crystal, space group, functional, result
tetragonal hafnium germanate, #82, ML-r2SCAN meta-GGA, vibrational contribution to the free energy at 298 K 44 meV/atom
monoclinic C16GeN32Zr7, #5, ML-r2SCANh, estimated band-gap energy (incl. SOC) 3.3 eV
tetragonal IrPd40Sn8Y7, #139, ML-r2SCAN meta-GGA, bulk modulus divided by modulus of rigidity 2.8
HfMn3Sb3PtO14, P21, ML-r2SCAN+U shifted to the HSE06 gap, RI (long-wavelength limit) 2.1
monoclinic IrO5RaSn, #15, ML-r2SCAN meta-GGA, Debye characteristic temperature from the first moment of the phonon spectrum 639 K
monoclinic ordered Sr0.5Ca1.5Ni, #12, ML-r2SCAN+rVV10, universal anisotropy index A^U 1.0
monoclinic BePd44Rh14Si, #6, ML-r2SCAN meta-GGA, V/N 15 Å^3/atom
monoclinic Cu5SSi2, #11, ML-r2SCAN meta-GGA, spin polarisation of the current 10 %